About these data: all values are estimated by a machine-learned model of the named method and are neither calculated nor measured. Some random noise has been added.

The surrogate DFT-r2SCAN interface segregation energy (lowest-energy interface site minus semiconductor bulk site) for an interstitial W atom at the interface between NiGe (MnP type) and Ge (001) (remark: an idealized interface) is about -2.9 eV.
Here the interface segregation energy (lowest-energy interface site minus semiconductor bulk site) for the In-on-Si substitution sitting between the Ru film and the Si (110) surface (remark: an idealized interface) is given by surrogate DFT-r2SCAN as about -1.1 eV.
For the pair binding energy (neutral defects, positive if bound) of Ta on Ge's site next to interstitial Sc in zinc-blende SiGe (F-43m, an ordered alloy), surrogate DFT-HSE06 yields about 1.4 eV.
The value we adopt for the surrogate DFT-HSE06 total neutral-cluster binding energy of the Ga3SV complex in Si (silicon) is 6.5 eV.
For reference, the surrogate DFT-r2SCAN work of separation after relaxation for RhSi (110) coated with Pb (001), with C at 1.12 monolayer coverage at the boundary (remark: not checked against measurements) is 0.7 J/m2.
The surrogate r2SCAN+rVV10 functional places the work of separation for the Pb (001)/Mo2C (111) interface after the addition of an amount of B equivalent to 1/2 ML (remark: this method has passed no lab check, and failed one on pairs that react) at 1.65 J/m2.
The interface segregation energy (lowest-energy interface site minus semiconductor bulk site) that surrogate DFT-r2SCAN assigns to the Bi-on-Si substitution at the boundary between Si (001) and a film of TaC (remark: an idealized interface) is -1.11 eV.
Property: complex binding energy for neutral defects (> 0 is attractive); system: the F$_{\mathrm{Si}}$-Ru$_{\mathrm{i}}$ associate in Si-I; surrogate DFT-HSE06 value: 2.84 eV.
Density functional theory with surrogate r2SCAN+rVV10 puts the work of separation after relaxation for V (110) on LaAlO3 (11-20) with 3.7e14 B atoms per square centimetre between them (remark: this method failed a lab check: a work of adhesion's change between two substrates) at 2.2 J/m2.
The surrogate DFT-r2SCAN dopant segregation energy (best interface site relative to the semiconductor interior, negative if the interface is preferred) for the P-on-Ge substitution at the boundary between Ge (110) and a film of Re (remark: an idealized interface) is about -1.4 eV.
With surrogate DFT-HSE06, the binding energy (energy released when two neutral defects form a neutral pair) for H substituting for Se next to a single Ta atom replacing Mo in 1L MoSe2 is 0.9 eV.
The value we adopt for the surrogate DFT-HSE06 interstitial trapping energy of one Fe atom in an interstitial position trapped by the vacancy-centred Si4V cluster in diamond-cubic germanium (remark: all defects neutral) is about 4.6 eV.
According to surrogate DFT-r2SCAN, the dopant segregation energy (best interface site relative to the semiconductor interior, negative if the interface is preferred) for Mn at an interstitial site where RuO2 meets Si (110) (remark: an idealized interface) equals 0.0 eV.
The table lists the surrogate DFT-r2SCAN work of separation for the TiN (001)/Ni2B (101) junction incorporating 5.0 atoms/nm² of N (remark: not checked against measurements) as about 0.6 J/m2.
System: LiF (110) covered first with 7.5e14 atoms/cm² of O and then with Nb (110) (remark: this method failed a lab check: a work of adhesion's change between two substrates); functional: surrogate r2SCAN+rVV10; work of separation: 0.5 J/m2.
For reference, the surrogate DFT-r2SCAN dopant segregation energy for the Ga-on-Si substitution at the Zr5Ge3 (Mn5Si3 type)/Si (001) interface (remark: an idealized interface) is -0.9 eV.
For a pair made of a vanadium dopant on an aluminum site and a germanium dopant on a lanthanum site in rhombohedral lanthanum aluminate, we find the surrogate DFT-HSE06 binding energy (positive if they attract) (between neutral defects) to be about 0.70 eV.
